calcium selenate [Cmce, orthorhombic] by ML-r2SCAN meta-GGA -> gap to the next-higher conduction band 1.12 eV
CaLa2ZrO6 [R3, rhombohedral] by ML-r2SCAN meta-GGA -> gap to the next-higher conduction band 0.09 eV
silver chromate [Fddd, orthorhombic] by ML-r2SCAN meta-GGA -> gap to the next-higher conduction band 0.16 eV
RbBBr4 [Cmcm, orthorhombic] by ML-r2SCAN+rVV10 -> gap to the next-higher conduction band 0.11 eV
LiPO3 [C2/c] by ML-r2SCAN meta-GGA -> gap to the next-higher conduction band 1.30 eV
Ta2OF8 [P2/c, monoclinic] by ML-r2SCAN+rVV10 -> gap to the next-higher conduction band 0.02 eV
Rb2LiTlBr4 [P2/m, monoclinic] by ML-r2SCAN+rVV10 -> gap to the next-higher conduction band 0.89 eV
Sr7Ta6In2O25 [P4/mmm, tetragonal] by ML-r2SCAN meta-GGA -> gap to the next-higher conduction band 0.06 eV
TlBaPSe4 [Pnma, orthorhombic] by ML-r2SCAN+rVV10 -> gap to the next-higher conduction band 0.25 eV
LaCu2GaSe4 [I-42m] by ML-r2SCAN+rVV10 -> gap to the next-higher conduction band 0.81 eV
NaCrTe2 [P2, monoclinic] by ML-r2SCAN meta-GGA -> gap to the next-higher conduction band 0.40 eV
thallium oxychloride [Pmmn, orthorhombic] by ML-r2SCAN+rVV10 -> gap to the next-higher conduction band 2.63 eV
LiBiIn2Cl6 [Fm-3m, cubic] by ML-r2SCAN+rVV10 -> gap to the next-higher conduction band 0.45 eV
NaSnO(PO4) [C2/c, monoclinic] by ML-r2SCAN meta-GGA -> gap to the next-higher conduction band 2.55 eV
Mg2Ti3O8 [C2/m, monoclinic] by ML-r2SCAN meta-GGA -> gap to the next-higher conduction band 0.18 eV
B14H34C13N3O4 [P-4m2, tetragonal] by ML-r2SCAN+rVV10 -> gap to the next-higher conduction band 0.10 eV